Values estimated by a neural network for known or invented materials (not simulated directly):

According to ML-r2SCAN, the Ge_Cr–Cr_Ge double antisite in Cr3Ge (#194) (charge: 0) has an energy to exchange two nearby atoms of 1.67 eV.

At the ML-HSE06+SOC level, Ge0.71875Si0.28125/Ag0.03125Ge0.96875 on a (110) GaAs substrate (remark: this method failed a lab check) shows a hole barrier from the first layer into the second of -0.26 eV.

At the ML-r²SCAN with HSE06 band edges level, a ZrRu contact to 4H-SiC(0001) (remark: this method failed a lab check) shows an electron barrier of 1.39 eV.

According to ML-HSE06+SOC, CdS/ZnS0.125Se0.8125Te0.0625 on a (001) InAs substrate (remark: this method failed a lab check) has a hole barrier from the first layer into the second of -0.77 eV.

At the ML-r²SCAN+rVV10 level, BL PAsH3F3 (remark: this method failed a lab check) shows a work of separation of 0.156 J/m².

According to ML-r2SCAN, S and Fe on each other's sites in S2FeB2 (P4/mnc) (charge: 0) has an energy to exchange two nearby atoms of 4.67 eV.

At the ML-r²SCAN with HSE06's shift level, amorphous Ge13Ga11Te24S52 (remark: a learned potential made the glass; this method failed a lab check) shows a predicted Tauc gap of 1.06 eV.

According to ML-r²SCAN+rVV10, Sc3S4 (#55) has a plasma frequency of 2.85 eV.

According to ML-r2SCAN, a (120)-oriented PdNi7Se8 surface (#81) has a surface energy of 0.54 J/m².

At the ML-r2SCAN level, a neutral Sr vacancy in Sr2ZnN2 (I4/mmm) (Sr-rich) shows a formation energy of 5.10 eV.

At the ML-r²SCAN+rVV10 with HSE06 band edges level, Nb2C(201) deposited on K2PtCl6(110), fit 3 (remark: this method failed a lab check) shows an electron barrier of 0.37 eV.

At the ML-HSE06+SOC level, AlSb/ZnS0.25Te0.75 on GaAs(110) (remark: this method failed a lab check) shows a hole barrier from the first layer into the second of 0.81 eV.

According to ML-r2SCAN, lanthanum oxide iodide (#51) has a static dielectric constant of 12.6.

According to ML-r²SCAN+rVV10, NiAl(110) bonded to WC-terminated W2C(110) (remark: this method failed a lab check) has a work of separation of 3.54 J/m².

At the ML-r2SCAN level, a Hf3Si2 contact to 6H-SiC(0001) shows an interface energy of 1.80 J/m².

According to ML-HSE06 on a learned potential's paths, O vacancy hopping in Ca2AlNbO6 (#225) (ion charge: -2, path: the easiest) has a migration barrier of 0.70 eV.

According to an ML model of the study of a defect (r²SCAN+rVV10, against HSE06's band edges), the Si_V defect in divanadium pentoxide (#62) (remark: further charges may be stable) has a defect's formation energy in mid-gap, under the growth that favours it of 2.34 eV.

According to ML-r²SCAN+U and HSE06, AgZnGaF6 (#1) has an electronic permittivity of 2.24.

At the ML-r²SCAN+rVV10 with HSE06 band edges level, P3121 GeO2(01-11) on R-3m RbLaSe2(10-14) shows a valence offset (film less substrate) of -2.79 eV.

According to ML-r2SCAN, Ba2YNbO6 (C2/m) has an electron effective mass of 0.77 electron masses.

At the ML-r²SCAN+U level, Ba2CdCr2F14 (#15) shows an electron effective mass of 37 electron masses.

According to ML-HSE06, CsNa2TlSiO4 (#46) has a predicted band gap of 4.14 eV.

At the ML-r2SCAN level, Ca6Ga4CoNi2Rh4 (P-6c2) shows a phonon-limited resistivity at 300 K of 39.7 μΩ cm.

At the ML-r²SCAN+rVV10 with HSE06 band edges level, BaCu2O2(100) on ZnGeN2(010) shows a valence offset (film less substrate) of 0.30 eV.

According to ML-r²SCAN with HSE06 band edges, a Mo3P contact to diamond(111) (remark: this method failed a lab check) has an electron barrier of 4.22 eV.

According to ML-r²SCAN+U+rVV10, a (010)-oriented Na2V4O11 surface (#12) has an ionization energy of 7.30 eV.

According to ML-r2SCAN, Sr2PtAs2 (C2/m) has a predicted band gap of 0.00 eV.

At the ML-r²SCAN+D3 level, amorphous As20Si12Se32Te36 (remark: a learned potential made the glass) shows a formation energy of -0.05 eV/atom.

According to an ML model of a dielectric-dependent hybrid+SOC, β-Al0.25In0.5Ga1.25O3/β-Ga1.25Al0.75O3 on a (001) β-Al0.5In0.5GaO3 substrate (remark: this method failed a lab check) has a hole barrier from the first layer into the second of 0.14 eV.

At the ML-r2SCAN level, glassy Zn0.47Al0.46Ta0.07O1.335 (remark: a learned potential made the glass) shows a static dielectric constant of 11.2.

According to ML-r2SCAN, Sn in Ta at 450 K has a free energy of segregation to grain boundaries of -0.46 eV.

At the ML-HSE06 level, the Nb_Zn defect in Zn2AlO2N (#36) (remark: further charges may be stable) shows a transition level above valence band (+1/0) of 3.19 eV.